According to ML-DFT-r2SCAN, Li6CuCl8 in No. 139 has a shear modulus μ of 18 GPa.

At the ML-r2SCAN+rVV10 with HSE06 band edges level, a hexagonal CdS(10-10)/ZnSnAs2(110) junction shows a valence-band edge of the film above that of the substrate of -1.3 eV.

At the ML-r2SCAN+U level, the (310) surface of CoTe2O5 in No. 60 shows an ionization potential (IP) of 5.7 eV.

At the ML-r2SCAN with HSE06 band edges level, HfMo2 on 4H-SiC(0001) (remark: this method failed a lab check) shows a barrier height ΦBn of 1.1 eV.

At the ML-DFT-r2SCAN level, Co61B31Hf5Si3 metallic glass (remark: a learned potential made the glass) shows a formation energy per atom of -0.1 eV atom⁻¹.

At the ML-DFT-r2SCAN level, CaLa2Ga6 in Immm shows an unscreened plasma frequency of 2.6 eV.

At the ML-r2SCAN with HSE06 band edges level, interstitial Y in Y3Au3Sb4 in I-43d (remark: further charges may be stable) shows a charge-state transition level (+1/0) referenced to the VBM of 1.0 eV.

At the ML-r2SCAN+U level, Cu4CrAlO6 in No. 8 shows a bulk elastic modulus of 159 GPa.

According to ML-DFT-r2SCAN, a-ZrO2 with a Ta3Ca metal gate (remark: a learned potential made the glass) has a work per unit area to separate the interface without relaxation of 3.0 J m⁻².

At the ML-r2SCAN+rVV10 with HSE06 band edges level, Y2SiO5(001) with a Li(110) overlayer shows a barrier height ΦBn of 1.7 eV.

According to ML-r2SCAN+rVV10 with HSE06 band edges, a film of Ni3P(100) on Nd2O3(0001), lattice match 2 (remark: this method failed a lab check; 4f levels left out) has a barrier height ΦBn of 2.2 eV.

According to ML-DFT-r2SCAN, the (113) surface of Rh2Au5 in C2/c has a work function φ of 5.2 eV.

At the ML-r2SCAN+rVV10 level, the (20-21) surface of TiGeMoO6 in No. 163 shows an ionization potential (IP) of 5.7 eV.

At the ML-DFT-r2SCAN level, Fe60B34Hf6 metallic glass (remark: a learned potential made the glass; the modulus is about 15% above a fully relaxed glass's) shows a Young modulus of 204 GPa.

At the ML-DFT-r2SCAN level, Ba35MgZn2O38 in Pmmn shows a bulk elastic modulus of 72 GPa.

At the ML-DFT-r2SCAN level, the (011) surface of Sr3Al2Si2 in Immm shows a work function φ of 2.4 eV.

At the ML-DFT-HSE06 level, Ti5Fe2Ru8Sn2Si3 in No. 139 shows a predicted VBM–CBM gap of 0.2 eV.

According to ML-DFT-r2SCAN, the (401) surface of Ca3Mg4Al7 in No. 12 has a work function φ of 3.6 eV.

At the ML-r2SCAN+rVV10 level, monolayer SnS2 on Cu3Au(111) shows an energy per unit area to separate the interface into unrelaxed slabs of 1.3 J m⁻².

At the ML model of a dielectric-dependent hybrid+SOC level, the β-Al0.5In0.25Ga1.25O3–β-Al1.25In0.25Ga0.5O3 heterointerface on β-Al1.25Ga0.75O3(−201) (remark: this method failed a lab check) shows a conduction-band edge of the second layer above that of the first layer of 0.5 eV.

According to ML-DFT-r2SCAN, BaAg3Si2 in No. 12 has an E_form of -0.2 eV atom⁻¹.

According to ML-DFT-r2SCAN, TlY(AsO4)2 in No. 119 has a mh of 3 m₀.

At the ML-r2SCAN with hybrid band edges level, amorphous P0.6Si0.4O2.3 on 4H-SiC (remark: a learned potential made the glass; this method failed a lab check) shows a conduction-band edge of the insulator above that of the semiconductor of 4.3 eV.

At the ML-r2SCAN with hybrid band edges level, the a-Sn0.6Ti0.4O2/GaN interface (remark: a learned potential made the glass; this method failed a lab check) shows a conduction-band edge of the insulator above that of the semiconductor of 0.0 eV.